Machine-learning estimates, not calculations

ML-r²SCAN run on 3C-silicon carbide, migration of the Nb interstitial, neutral charge state finished: migration barrier = 1.8 eV
ML-estimated HSE06 run on zinc-blende GaAs in F-43m, Ga on As's site next to Mg on Ga's site finished: E_b (> 0 is attractive) for (Ga_As-Mg_Ga)′′ formed from Ga_As′ + Mg_Ga′ = -0.32 eV
ML-HSE06 run on Si in Fd-3m, Ba migration by the vacancy mechanism, diamond-cubic, on Si's site, paired with a vacancy of Si, charge 0 finished: migration barrier = 2.75 eV
ML-estimated HSE06 run on α-Al2O3 in R-3c, Zr on Al's site next to interstitial Cu (remark: shallow levels aren't counted) finished: transition level ε(+3/+4) measured down from the CBM = 7.73 eV
ML-HSE06 run on wurtzite gallium nitride, substitutional W impurity at the Ga site adjacent to a substitutional F impurity at the N site finished: E_b (> 0 is attractive) for (F_N-W_Ga)•••• formed from F_N•• + W_Ga•• = -1.8 eV
ML-predicted HSE06 run on rock salt magnesium oxide, substitutional S impurity at the O site adjacent to a substitutional La impurity at the Mg site (remark: shallow levels aren't counted) finished: transition level ε(+2/+3) measured from the VBM = 0.26 eV
ML-predicted HSE06 run on rutile germania, Mn interstitial defect adjacent to a substitutional As impurity at the O site (remark: shallow levels aren't counted) finished: transition level ε(+6/+8) measured from the VBM = 0.12 eV
estimated r²SCAN run on β-gallium(III) oxide, migration of the W interstitial, 2+ charge state finished: migration barrier = 1.14 eV
ML-predicted HSE06 run on monoclinic hafnia, Na interstitial defect adjacent to a substitutional Y impurity at the Hf site (remark: shallow levels aren't counted) finished: transition level ε(−2/−1) measured from the VBM = 5.66 eV